Machine-learning estimates, not calculations

We ran ML-estimated HSE on a pair made of a substitutional silicon impurity at the zirconium site and a substitutional tantalum impurity at the hafnium site in ordered Hf<sub>0.5</sub>Zr<sub>0.5</sub>O<sub>2</sub> [Pc] (ordered alloy phase) and found that its binding energy (positive if they attract) (Si_Zr(0) + Ta_Hf(+1) → Si_Zr–Ta_Hf(+1)) is 0.34 eV.

We ran ML-HSE on a pair made of a substitutional iron impurity at the hafnium site and a substitutional lutetium impurity at the hafnium site in monoclinic HfO<sub>2</sub> [P2<sub>1</sub>/c] (remark: shallow levels aren't counted) and found that its transition level above valence band (-1/-2) is 1.44 eV.

We ran estimated HSE on a pair made of a substitutional silver impurity at the silicon site and a substitutional carbon impurity at the silicon site in beta-Si<sub>3</sub>N<sub>4</sub> and found that its binding energy (positive if they attract) (Ag_Si(-3) + C_Si(0) → Ag_Si–C_Si(-3)) is 0.94 eV.

We ran estimated HSE on a pair made of a substitutional barium impurity at the indium site and a substitutional carbon impurity at the indium site in ZB InP and found that its binding energy (positive if they attract) (Fermi level at the valence band's top) is 0.92 eV.

When a pair made of a silicon vacancy and an interstitial vanadium atom in Si<sub>2</sub>N<sub>2</sub>O [Cmc2<sub>1</sub>] is calculated with ML-estimated HSE, the binding energy (positive if they attract) (between neutral defects) is 7.07 eV.

When P on Si's site next to interstitial H in diamond cubic Si [Fd-3m] is calculated with surrogate HSE (remark: shallow levels aren't counted), the transition level above valence band (+2/0) is 0.08 eV.

We ran surrogate HSE on palladium hopping between interstitial positions in wurtzite AlN [P6<sub>3</sub>mc] (2+ charge state) and found that its migration barrier is 1.55 eV.

When a pair made of a substitutional cadmium impurity at the yttrium site and a substitutional fluorine impurity at the oxygen site in bixbyite Y<sub>2</sub>O<sub>3</sub> is calculated with estimated HSE (remark: shallow levels aren't counted), the transition level above valence band (+1/0) is 0.73 eV.

When In on Mg's site next to Lu on Mg's site in MgO [Fm-3m] is calculated with ML-predicted HSE (remark: shallow levels aren't counted), the transition level above valence band (0/-1) is 6.41 eV.

We ran estimated r²SCAN on the chlorine–vacancy pair moving on the nitrogen sublattice in hexagonal BN [P6<sub>3</sub>/mmc] (3+ charge state) and found that its migration barrier is 5.32 eV.

We ran ML-predicted r²SCAN on manganese hopping between interstitial positions in zinc-blende ZnSe [F-43m] (2+ charge state) and found that its migration barrier is 0.61 eV.

When a pair made of a substitutional fluorine impurity at the oxygen site and a substitutional silicon impurity at the oxygen site in beta-Ga<sub>2</sub>O<sub>3</sub> is calculated with surrogate HSE, the binding energy (positive if they attract) (between neutral defects) is 1.31 eV.

When a pair made of a substitutional nitrogen impurity at the silicon site and a substitutional zinc impurity at the carbon site in 4H-SiC is calculated with ML-estimated HSE, the binding energy (positive if they attract) (Fermi level at the valence band's top) is 1.61 eV.

We ran ML-HSE on a pair made of a substitutional aluminum impurity at the tungsten site and a substitutional carbon impurity at the sulfur site in 2H-WS<sub>2</sub> (remark: shallow levels aren't counted) and found that its transition level above valence band (-1/-2) is 0.83 eV.

When a pair made of a substitutional arsenic impurity at the germanium site and an interstitial iron atom in α-quartz GeO<sub>2</sub> is calculated with ML-predicted HSE, the binding energy (positive if they attract) (As_Ge(+1) + Fe_i(0) → As_Ge–Fe_i(+1)) is 0.58 eV.

We ran ML-HSE on a pair made of a substitutional scandium impurity at the zirconium site and an interstitial lithium atom in monoclinic ZrO<sub>2</sub> [P2<sub>1</sub>/c] (remark: shallow levels aren't counted) and found that its transition level above valence band (+1/0) is 0.39 eV.

When a pair made of a substitutional calcium impurity at the indium site and an interstitial lithium atom in c-In<sub>2</sub>O<sub>3</sub> is calculated with ML-predicted HSE, the binding energy (positive if they attract) (Ca_In(0) + Li_i(+1) → Ca_In–Li_i(+1)) is 0.27 eV.

We ran ML-estimated HSE on a pair made of a substitutional cadmium impurity at the gallium site and a substitutional silicon impurity at the gallium site in CuAu-type In<sub>0.5</sub>Ga<sub>0.5</sub>As (ordered alloy phase) and found that its binding energy (positive if they attract) (Cd_Ga(-1) + Si_Ga(+1) → Cd_Ga–Si_Ga(0)) is 0.31 eV.

We ran ML-predicted HSE on a pair made of a substitutional potassium impurity at the aluminum site and a substitutional titanium impurity at the aluminum site in corundum (Al<sub>2</sub>O<sub>3</sub>) (remark: shallow levels aren't counted) and found that its transition level below conduction band (-2/-3) is 0.91 eV.

When a pair made of a substitutional phosphorus impurity at the gallium site and an interstitial lithium atom in ZB GaAs is calculated with ML-predicted HSE (remark: shallow levels aren't counted), the transition level below conduction band (+1/-1) is 0.03 eV.

We ran ML-HSE on a pair made of a substitutional boron impurity at the zirconium site and a substitutional calcium impurity at the silicon site in zircon (ZrSiO<sub>4</sub>) (remark: shallow levels aren't counted) and found that its transition level above valence band (-1/-2) is 2.46 eV.

When a pair made of a substitutional gallium impurity at the lanthanum site and a substitutional tungsten impurity at the lanthanum site in hexagonal La<sub>2</sub>O<sub>3</sub> is calculated with surrogate HSE (remark: shallow levels aren't counted), the transition level above valence band (-3/-4) is 4.94 eV.

We ran ML-HSE on Be on Si's site next to Se on O's site in α-quartz SiO2 [P3221] (remark: shallow levels aren't counted) and found that its transition level above valence band (+2/+1) is 1.27 eV.

We ran ML-estimated r²SCAN on lutetium hopping between interstitial positions in wurtzite ZnO [P6<sub>3</sub>mc] (1+ charge state) and found that its migration barrier is 1.12 eV.

We ran ML-estimated HSE on Li on Be's site next to interstitial N in wurtzite BeO [P63mc] (remark: shallow levels aren't counted) and found that its transition level above valence band (+1/0) is 2.05 eV.

We ran ML-predicted HSE on antimony hopping between interstitial positions in diamond-cubic Ge [Fd-3m] (neutral charge state) and found that its migration barrier is 0.53 eV.

When argon hopping between interstitial positions in ordered crystalline InGaZnO<sub>4</sub> [P2/m] (neutral charge state) is calculated with ML-r²SCAN, the migration barrier is 1.02 eV.

We ran ML-HSE on a pair made of tellurium at a substitutional site and an interstitial cobalt atom in cubic diamond (C) and found that its binding energy (positive if they attract) (Te_C(0) + Co_i(-1) → Te_C–Co_i(-1)) is 2.11 eV.

We ran surrogate HSE on Mo on Ca's site next to interstitial Be in CaF2 [Fm-3m] and found that its binding energy (positive if they attract) (Fermi level at the conduction band's bottom) is 1.53 eV.

When a pair made of a substitutional boron impurity at the gallium site and a substitutional silicon impurity at the nitrogen site in wurtzite GaN is calculated with estimated HSE, the binding energy (positive if they attract) (B_Ga(+1) + Si_N(+3) → B_Ga–Si_N(+4)) is 2.69 eV.

When a pair made of a substitutional nitrogen impurity at the oxygen site and an interstitial vanadium atom in rhombohedral perovskite LaAlO<sub>3</sub> is calculated with ML-HSE (remark: shallow levels aren't counted), the transition level above valence band (-1/-2) is 5.21 eV.

We ran ML-r²SCAN on As migration by the interstitial mechanism in ZnTe [F-43m] (zinc-blende, charge 0) and found that its migration barrier is 0.39 eV.